amorphous Zr-Ti-Si-O (cation ratio Zr:Ti:Si = 45:32:23) by ML-DFT-r2SCAN (remark: a learned potential made the glass) => static dielectric constant 18
CaVSi2N7 (space group C2, #5) by ML-r2SCAN+U (remark: without LO-TO splitting) => top zone-centre optical mode 1248 cm⁻¹
BaCa4Au2O8 (space group I4/mmm, #139), gold on the barium site (Au_Ba) by ML-DFT-HSE06 (remark: further charges may be stable) => (0/-1) defect level above the top of the valence band 1.4 eV
SnGeO3 (space group R-3, #148) by ML-GW (G₀W₀@r2SCAN) => estimated bandgap energy 4.0 eV
W2Co21Si6 (space group Fm-3m) by ML-DFT-r2SCAN => α_V/3 at room temperature 10 ppm/K
SrIn2GeO6 (space group Ibca, #73), vacancy on the strontium sublattice (V_Sr), growth conditions giving the lowest defect formation energy by ML-r2SCAN with HSE06 band edges (remark: further charges may be stable) => formation energy with the Fermi level at midgap 3.5 eV
interface between Sr3Hf and a-HfO2 by ML-DFT-r2SCAN (remark: a learned potential made the glass; this method failed a lab check) => effective work function (EWF) 3.2 eV
amorphous LaAlON (23.7 at.% La, 19.4 at.% Al, 41.6 at.% O and 15.4 at.% N) by ML-r2SCAN+rVV10 (remark: a learned potential made the glass) => energy of formation from the elements -2.9 eV atom⁻¹
Ag, dilute Ti impurity by ML-DFT-r2SCAN => E_sol relative to the pure solute element 0.6 eV
Pd5In3 on InAs(110) by ML-DFT-r2SCAN => γ_int 0.7 J/m²
Hf3NbB3C2 (10-11) surface (space group P3m1, #156) by ML-DFT-r2SCAN => r²SCAN adsorption energy of O -2.7 eV
single-layer WSe2 in contact with Ca2N by ML-r2SCAN+rVV10 with HSE06 band edges (remark: this method failed a lab check) => Schottky barrier to the conduction band 0.6 eV
Ca6SnO8 (space group Fm-3m, #225), hydrogen in an interstitial position (H_i), growth conditions giving the lowest defect formation energy by ML-r2SCAN with HSE06 band edges (remark: further charges may be stable) => formation energy with the Fermi level at midgap 0.4 eV
Al7CrSb8O32 (space group C2/m, #12), oxygen interstitial (O_i), growth conditions giving the lowest defect formation energy by ML-r2SCAN with HSE06 band edges (remark: further charges may be stable) => formation energy with the Fermi level at midgap 3.9 eV
Pd4Cu3Ge2 (space group C2/m) by ML-DFT-r2SCAN => G-modulus 37 GPa
amorphous Ge0.7Al0.3O1.35N0.34 on GaN by ML-r2SCAN with hybrid band edges (remark: a learned potential made the glass; this method failed a lab check) => conduction band offset E_c(Ge0.7Al0.3O1.35N0.34) − E_c(GaN) 1.2 eV
SrGa2As2O (space group R3m) by ML-DFT-r2SCAN => ε_s 13
Nb6GaPt (110) surface (space group Pm-3, #200) by ML-DFT-r2SCAN => electron work function 4.0 eV
Ba2MnMoO6 (space group Fm-3m, #225), vacancy on the oxygen sublattice (V_O) by ML-DD-RSH-CAM (remark: further charges may be stable) => (0/-1) defect level above the top of the valence band 3.2 eV
La4Ir3 (space group C2/m, #12) by ML-DFT-r2SCAN => plasma frequency 3.0 eV
trigonal BaZnO2(10-10)/rhombohedral RbErO2(0001) by ML-r2SCAN+rVV10 with HSE06 band edges (remark: 4f levels left out) => valence band offset E_v(BaZnO2) − E_v(RbErO2) -1.7 eV
LiCa3GaP6 (space group P-1, #2) by ML-DFT-r2SCAN => hole effective mass 0.8 m₀
Sr2MgWN4 (011) surface (space group Pmmn, #59), from the bulk band edges by ML-DFT-r2SCAN => ionization potential 2.9 eV
KTlCaBr4 (space group I4mm, #107) by ML-DFT-HSE06 => estimated bandgap energy 4.9 eV